HfZrAu2Ge4 (hafnium zirconium gold germanide) [#99]; ML-DFT-r2SCAN; real part of the dielectric constant at a wavelength of 633 nm: -3.3
intermetallic Mg5V2Ga [#141]; ML-DFT-r2SCAN; ε2 at 1.25 eV excluding the intraband (Drude) term: 36.4
Sb2Te3 [#186]; ML-r2SCAN+rVV10 and r2SCAN; valence-band Fröhlich constant: 0.284
intermetallic V2Mo3Al [#12]; ML-DFT-r2SCAN; electrical resistivity times electron MFP: 16.4 ×10⁻¹⁶ Ω m²